# Predictions of a model fitted to DFT for possibly hypothetical materials (not calculations)

Calculations on AuInMg3 (space group C2/m, #12) with ML-DFT-r2SCAN yield a reflectance (650 nm) of 69.8 %.